ML estimates (not calculations)

With ML-RPBE, we obtain for a Mn<sub>2</sub>Ce<sub>2</sub>C<sub>3</sub>(101) slab (space group C2/m, #12) a RPBE adsorption energy of H of -0.69 eV.

Calculations on amorphous Co58Ge26Al16 oxide with ML-r2SCAN with HSE06's shift (remark: a learned potential made the glass; this method failed a lab check) yield an estimated Tauc gap of 4.09 eV.

With an ML model of the study of adsorption in HSE06 (starting from r2SCAN's structures), we obtain for an In<sub>2</sub>Te<sub>2</sub>S(100) slab (space group C2/m, #12) an adsorption energy E<sub>ads</sub> of O at the HSE06 level of 2.15 eV.

With ML-DFT-HSE06, we obtain for Na<sub>2</sub>Se<sub>2</sub>O<sub>5</sub> (space group P2<sub>1</sub>/m, #11) an estimated E<sub>gap</sub> of 4.83 eV.